Surrogate-model predictions

Crystal  Symmetry  Case  Functional  Remark  Result
4H-SiC  -  Ge_C substitution next to an O_i interstitial  estimated HSE06  -  binding energy evaluated at the conduction band's bottom 0.09 eV
zircon-type HfSiO4  -  Re on Si's site next to interstitial Co  surrogate HSE06  shallow levels aren't counted  transition level above valence band (+6/+5) 0.17 eV
cubic Y2O3  -  pair made of interstitial H and interstitial vanadium  ML-estimated HSE06  -  binding energy Eb for neutral pair from neutral constituents (positive = bound) 3.41 eV
Ge  Fd-3m  vacancy-mediated Nb diffusion, diamond-cubic, on Ge's site, paired with a vacancy of Ge, charge 0  ML-predicted HSE06  -  hopping barrier for long-range diffusion 1.64 eV